Wherever a method is named below, the value is a machine-learned estimate of what it would give, not a calculation or measurement. Some random noise has been added.

System: Cr at an interstitial site at the interface of Ge(001) with an overlayer of amorphous La0.6Al0.4O1.5 (remark: an idealized interface; a learned potential made the glass); functional: surrogate r2SCAN; interface segregation energy: -2.36 eV.
What does surrogate r2SCAN give for the interfacial segregation energy (energy at the preferred interface site, taking the semiconductor interior as zero) of interstitial Ta in the interfacial region of amorphous B0.9Hf0.1O1.55/Si(001) (remark: an idealized interface; a learned potential made the glass)? about 0.3 eV.
The surrogate r2SCAN data give the segregation energy (negative when the best interface site is more stable than a site inside the semiconductor) for HfGe on Si(111) with the B_Si substitutional defect at the interface (remark: an idealized interface) as -1.4 eV.
We report the surrogate r2SCAN bulk-to-interface transfer energy (dopant energy at the best interface site minus that in the semiconductor) for an extra Mo atom between lattice sites at the interface of Si(001) with an overlayer of YCu5 (relaxed from COD 2106139) (remark: an idealized interface) as about -2.67 eV.
What does surrogate r2SCAN give for the segregation energy (negative when the best interface site is more stable than a site inside the semiconductor) of a single Ni interstitial at the plane of contact between NiSi and Ge(110) (remark: an idealized interface)? about -1.4 eV.
Density functional theory with surrogate r2SCAN puts the interface segregation energy for the Nb_i defect at an interface site in the Ru2Si (Co2Si type)/SiGe(001) stack (remark: an idealized interface) at about -1.8 eV.
